Surrogate-model predictions

crystal, functional, remark, result
RuAl(110) on TaC(001) (rock salt structure), ML-predicted r2SCAN+rVV10, "this method has passed no lab check, and failed one on pairs that react", separation work 3.1 J/m²
hexagonal Ti₂AlC(0001)/rhombohedral KDyS₂(0001) junction, ML-predicted r2SCAN+rVV10, this method failed a lab check: work of separation, ideal work of separation (W_sep) 0.4 J/m²
cubic DyH₂(111)/orthorhombic Pd₃S(110) junction, ML-predicted r2SCAN+rVV10, -, ideal work of separation (W_sep) 2.8 J/m²
V(110) on MoB2(01−12) (rhombohedral MoB2 structure), ML-predicted r2SCAN+rVV10, "this method has passed no lab check, and failed one on pairs that react", separation work 5.4 J/m²
orthorhombic YBO₃(100)/cubic Mg₂Ge(110) junction, ML-predicted r2SCAN+rVV10, -, ideal work of separation (W_sep) 1.3 J/m²
monoclinic Ni₃Sn₄(100)/orthorhombic BaTiO₃(100) junction, ML-predicted r2SCAN+rVV10, this method failed a lab check: work of separation, ideal work of separation (W_sep) 1.5 J/m²
cubic Cu₃Au(111)/rhombohedral LaAlO₃(0001) junction, ML-predicted r2SCAN+rVV10, this method failed a lab check: work of separation, ideal work of separation (W_sep) 1 J/m²
cubic V₃Sb(111)/monoclinic Pt₆Si₅(001) junction, ML-predicted r2SCAN+rVV10, -, ideal work of separation (W_sep) 4.2 J/m²